Please note that all values here are machine-learned estimates of the indicated method's results, not actual calculations or measurements. Some random noise has been added.

Going by estimated hybrid DFT (HSE06), the binding energy (drop in energy from two distant neutral defects to one neutral pair) for ML MoSe2 with an extra vanadium atom on the monolayer sitting right next to Si substituting for Se should be 1.1 eV.
For the Au(001)/NaF(001) (rock salt type) interface after the addition of C at a coverage of 0.92 ML (remark: not checked against measurements), the work of adhesion (energy per area to part the interface into relaxed surfaces, leaving the impurity where the energy is lower) expected from estimated DFT (r2SCAN) is 0.01 J m-2.
The estimated hybrid DFT (HSE06) result for the binding energy of the complex (positive if bound) for neutral pair from neutral constituents of the palladium-magnesium pair (Pd_{i}–Mg_{Ge}) in Ge is about 1.4 eV.
For reference, the estimated hybrid DFT (HSE06) vacancy-dopant cluster binding energy (amount by which the neutral cluster lies below all its isolated neutral parts) for a dopant-vacancy complex of composition SnBe2V in Ge is 2.0 eV.
In the estimated r2SCAN+rVV10 description of Ni(111) deposited over an amount of B equivalent to 0.67 ML on LaOBr(001) (matlockite type) (remark: this method failed a lab check: a work of adhesion's change between two substrates), the work of adhesion (energy per area to part the interface into relaxed surfaces, leaving the impurity where the energy is lower) is 0.6 J m-2.
The estimated DFT (r2SCAN) prediction for the segregation energy per atom (most stable interface position minus a position inside the semiconductor) of a substitutional Ge atom at the boundary between Si(111) and a film of Ta5Si3 (remark: an idealized interface) is about 0.3 eV.
Note on interstitial F at the interface between Ti2AlC (MAX phase) and SiGe(001) (remark: an idealized interface): interface segregation energy with estimated DFT (r2SCAN) is -1.6 eV.
In this work, the energy of segregation (dopant at the optimal interface site minus dopant in the semiconductor) for the Al_Si substitutional defect at the boundary between Si(001) and a film of La5Si3 (remark: an idealized interface) at the estimated DFT (r2SCAN) level is about -0.7 eV.
Based on estimated DFT (r2SCAN), the relaxed work of separation (cost per unit area of detaching the film, with the impurity on the more favourable face) for an overlayer of CuAu(101) on TiSi2(010) (C49 structure) with H at 0.15 monolayer coverage at the buried interface (remark: not checked against measurements) is estimated at 2.0 J m-2.
Using estimated DFT (r2SCAN), we find that the best-site segregation energy for a substitutional Ga atom at the interface of RhSi on SiGe(001) (remark: an idealized interface) is about -0.4 eV.
Our estimated hybrid DFT (HSE06) estimate of the E_bind (> 0 is attractive) for neutral defects for a complex of lanthanum incorporated on the tin sublattice and a nickel interstitial defect (La_{Sn}–Ni_{i}) in rutile tin dioxide (P42/mnm) is 3.4 eV.
Evaluating the bulk-to-interface segregation energy for substitutional P on the Si site at an interface site in the Ir2Si/Si(111) stack (remark: an idealized interface) with estimated DFT (r2SCAN) gives -1.35 eV.
Evaluating the best-site segregation energy for the Cu/Si(111) interface with Sc at an interstitial site (remark: an idealized interface) with estimated DFT (r2SCAN) gives -0.7 eV.
For the pairing energy for neutral defects (positive means attraction) of a nitrogen–sulfur defect pair (N_{i}–S_{Te}) in cadmium telluride, estimated hybrid DFT (HSE06) yields 0.7 eV.
Note that the estimated DFT (r2SCAN) dopant segregation energy (best interface site relative to the semiconductor interior, negative if the interface is preferred) for F at an interstitial site located at the Si(001)/Cu (fcc) boundary (remark: an idealized interface) is -1.2 eV.
When an overlayer of Sr(111) on N-terminated Ta2N(-12-11) (ε-Fe2N type) with 13.7 C atoms per square nanometre at the buried interface (remark: not checked against measurements) is treated with estimated DFT (r2SCAN), the relaxed work of separation (cost per unit area of detaching the film, with the impurity on the more favourable face) is 1.73 J m-2.
